Machine-learning estimates, not calculations

CoAl(110)/berlinite-structured GaPO₄(011̄2) stack / surrogate r2SCAN+rVV10 (remark: this method failed a lab check: a work of adhesion's change between two substrates) / interfacial cleavage energy: 1.24 J/m2
Cmcm SrSn(111)/I4̄2d CuInS₂(110) junction / surrogate r2SCAN+rVV10 (remark: this method failed a lab check: work of separation) / work of separation (WoS): 1.28 J/m2
P3₁21 IrGe₄(0001)/P6₃mc ZnO(101̄0) junction / surrogate r2SCAN+rVV10 (remark: this method failed a lab check: work of separation) / work of separation (WoS): 1.59 J/m2
P3̄m1 SiTe₂(101̄0)/I4₁/amd MoB(001) junction / surrogate r2SCAN+rVV10 / work of separation (WoS): 1.54 J/m2
P6₃/mmc CaIn₂P₂(0001)/R3̄m RbSmO₂(0001) junction / surrogate r2SCAN+rVV10 / work of separation (WoS): 0.42 J/m2
P4₂/mnm IrO₂(110)/P6̄m2 WC(101̄0) junction / surrogate r2SCAN+rVV10 / work of separation (WoS): 2.38 J/m2
P2₁3 RhSi(100)/Im3̄m Ta(110) junction / surrogate r2SCAN+rVV10 / work of separation (WoS): 4.23 J/m2
Pnma ZrPtGe(100)/Pm3̄m PdCu₃(110) junction / surrogate r2SCAN+rVV10 / work of separation (WoS): 4.19 J/m2
F4̄3m AlAs(111)A/P3̄m1 BaMg₂Sb₂(0001) junction / surrogate r2SCAN+rVV10 / work of separation (WoS): 1.03 J/m2
P-31m CdAs2O6(10-10) on Fm-3m NaF(100) / surrogate r2SCAN+rVV10 / work of separation (WoS): 0.3 J/m2
P4/nmm Ta2Se(001) on I4/mmm TaNi2(112) / surrogate r2SCAN+rVV10 / work of separation (WoS): 1.48 J/m2
Pm3̄m YbHg(100)/F4̄3m SiC(110) junction / surrogate r2SCAN+rVV10 (remark: this method failed a lab check: work of separation) / work of separation (WoS): 2.47 J/m2
P6₃/mmc Tl(0001)/Fm3̄m SrSe(100) junction / surrogate r2SCAN+rVV10 (remark: this method failed a lab check: work of separation) / work of separation (WoS): 0.49 J/m2
I4₁/amd MoB(001)/P3₁21 IrGe₄(101̄1) junction / surrogate r2SCAN+rVV10 / work of separation (WoS): 2.44 J/m2
I4/mmm TaNi₂(001)/Fm3̄m Pt(111) junction / surrogate r2SCAN+rVV10 / work of separation (WoS): 4.67 J/m2
Cmcm CrB(021)/P6₃/mmc MoSe₂(0001) junction / surrogate r2SCAN+rVV10 (remark: this method failed a lab check: work of separation) / work of separation (WoS): 1.74 J/m2
P6₃/mmc Ti(101̄0)/P6/mmm YCu₅(101̄0) junction / surrogate r2SCAN+rVV10 / work of separation (WoS): 3.51 J/m2
Fm3̄m Pd(111)/P4₂/mnm RuO₂(101) junction / surrogate r2SCAN+rVV10 / work of separation (WoS): 2.09 J/m2
Fd3̄m YNi₂(110)/I4/mmm TiAl₃(112) junction / surrogate r2SCAN+rVV10 / work of separation (WoS): 3.66 J/m2
P4̄3m Cu₃NbSe₄(110)/Amm2 BaTiO₃(010) junction / surrogate r2SCAN+rVV10 / work of separation (WoS): 0.84 J/m2
Pm3̄m ScPt₃(110)/I4/mmm Gd₂BiO₂(001) junction / surrogate r2SCAN+rVV10 / work of separation (WoS): 3.77 J/m2
I4/mmm Y₂BiO₂(103)/Pm3̄m NdCd(110) junction / surrogate r2SCAN+rVV10 / work of separation (WoS): 1.43 J/m2
RuAl(110)/monoclinic tungsten trioxide-structured WO₃(1̄01) stack / surrogate r2SCAN+rVV10 (remark: this method failed a lab check: a work of adhesion's change between two substrates) / interfacial cleavage energy: 1.1 J/m2
P4/nmm AgLaOS(102)/F4̄3m NdPdBi(110) junction / surrogate r2SCAN+rVV10 / work of separation (WoS): 1.41 J/m2